Estimates from a network trained on simulations for possibly hypothetical materials (not calculations):

| Crystal | Space group | Functional | Permittivity at 633 nm (ε1) |
|---|---|---|---|
| Mo2Ir2GaB5 | Imm2 | ML-DFT-r2SCAN | 4.2 |
| Ba2RhPd3As4 | P-4m2 | ML-DFT-r2SCAN | -3.8 |
| La3YZn4Pt4 | P-3m1 | ML-r2SCAN+rVV10 | -7.4 |
| Rh2TaMg | P4/mmm | ML-DFT-r2SCAN | 0.1 |
| ZrPd4As2 | Cmmm | ML-DFT-r2SCAN | -2.9 |
| α-V5As3 | - | ML-DFT-r2SCAN | 0.8 |
| chromium disulfide | P4/nmm | ML-r2SCAN+rVV10 | 4.7 |
| Zn3In3Cu3Rh6Pb7 | F-43m | ML-DFT-r2SCAN | -1.8 |